Surrogate-model predictions

With ML-predicted r2SCAN+rVV10, we obtain for Pm-3m CsPbCl3(100) on Fd-3m Co3O4(100) a work of separation of 1.15 J m-2.
Calculations on Pm3̄m PdCu₃ (110) grown on R3̄ zinc hexafluorostannate (011̄2) with ML-predicted r2SCAN+rVV10 (remark: this method failed a lab check: work of separation) yield a work of separation of 0.65 J m-2.
Calculations on Fd3̄m LaRu₂ (100) grown on Fm3̄m argon (100) with ML-predicted r2SCAN+rVV10 (remark: this method failed a lab check: work of separation) yield a work of separation of 0.21 J m-2.
Calculations on R3̄m NaErS₂ (101̄4) grown on R3̄m La₂GeI₂ (0001) with ML-predicted r2SCAN+rVV10 yield a work of separation of 0.23 J m-2.
With ML-predicted r2SCAN+rVV10, we obtain for Fm3̄m platinum (100) grown on P6/mmm ytterbium disilicide (112̄1) a work of separation of 4.91 J m-2.
Calculations on R3̄m RbLaO₂ (0001) grown on Pnma calcium hydride (100) with ML-predicted r2SCAN+rVV10 yield a work of separation of 0.26 J m-2.
With ML-predicted r2SCAN+rVV10, we obtain for Na(110) on B2O3(01−11) (trigonal boria structure) (remark: this method failed a lab check: a work of adhesion's change between two substrates) a work of separation of 0.46 J m-2.
With ML-predicted r2SCAN+rVV10, we obtain for Fm3̄m holmium nitride (100) grown on I4₁/a strontium molybdate (001) a work of separation of 0.73 J m-2.